Predictions of a model fitted to DFT for materials that may not exist (not calculations)

We ran ML-r²SCAN+rVV10 on Tl(H2)(SH) (Pm-3m) and found that its hole mass is 0.59 m_e.

We ran ML-r²SCAN+U on MnSnVO6 (P312, trigonal) and found that its hole mass is 2.19 m_e.

When Cs2HfC3Cl4F6 (P21) is calculated with ML-r²SCAN+rVV10, the hole mass is 20.8 m_e.

When NbVCu2O6F2 (C2) is calculated with ML-r2SCAN, the hole mass is 6.0 m_e.

We ran ML-r2SCAN on LiCl3O8 (P-4, tetragonal) and found that its hole mass is 11.6 m_e.

When ZnReO3F3 (Pmn2_1, orthorhombic) is calculated with ML-r²SCAN+rVV10, the hole mass is 5.7 m_e.

We ran ML-r²SCAN+rVV10 on Ca2MgSn3Te6 (C2/m, monoclinic) and found that its hole mass is 0.263 m_e.

When C6H3N3O9 (P21) is calculated with ML-r²SCAN+rVV10, the hole mass is 5.2 m_e.